Machine-learning estimates, not calculations

polar orthorhombic HfO2, N substituting O and migrating via a O vacancy in the 0 charge state
functional: estimated r2SCAN
migration barrier: 2.11 eV